Estimates, from a fitted model

Columns: ML-estimated static dielectric constant; ML-estimated temperature of fusion [kelvins]; ML-estimated bulk modulus [GPa]; ML-estimated electronic dielectric constant
Na$_6$PO$_5$Br = 7.0 1236 47 2.36
Co$_{3.9}$Fe$_{0.1}$Nb$_2$O$_9$ = 18.2 1695 160 4.98
NaP$_3$H$_{12}$N$_2$O$_{11}$ = 5.3 579 27 2.29
CaGe$_2$(BO$_4$)$_2$ = 8.0 1479 100 2.89
KTa(VO$_4$)$_2$ (C2/m) = 16.5 1435 39 3.80
K$_5$CoBr$_3$Cl$_4$ = 5.6 768 18 2.60
SmInS$_3$ = 20.7 1426 78 7.5
V$_2$Fe$_3$O$_9$ = 15.2 1527 120 5.4
GdTiNbO$_6$ = 31.4 1961 150 4.97
Ba$_3$Yb$_2$As$_6$H$_6$O$_{18}$ = 9.8 1116 48 3.20
LiAsO4 (I41/a) = 6.8 654 40 2.76
KNdP2O7 (Pmc21) = 8.6 1347 53 2.70
Rb$_2$HgI$_4$ = 6.8 635 9 3.56
MnFeO$_2$ = 16.6 1831 140 5.0
EuTiTaS6 = 36.0 1420 50 11.6
ZnCd$_2$Cl$_6$ = 7.3 728 22 3.11
BaCu$_3$Ti$_4$O$_{12}$ = 119 1755 180 6.2
KTiBO$_4$ = 14.5 1352 76 3.39
AgTeBiO = 88 1071 67 15.2
GdSiNbO6 = 19.7 1848 140 4.13
AlInO$_3$ = 11.4 2206 210 3.55
SrCS$_3$ = 9.6 966 33 4.34
Ba$_2$NiB$_2$O$_6$ = 9.8 1707 90 3.27
Cs$_{0.7}$Rb$_{0.3}$Br (Fm$\bar{3}$m) = 5.8 895 14 2.56